Surrogate-model predictions

Task: estimate the ML-estimated r2SCAN result for K on interstitial sites [+1] in rutile SnO2.
Answer: kinetic barrier to long-range diffusion 0.37 eV

Task: estimate the ML-estimated HSE06 result for the first-neighbour pair formed by substitutional Y on the Cd site and the O_i defect in zinc-blende CdTe in F-43m.
Answer: charge-neutral pair binding energy 0.31 eV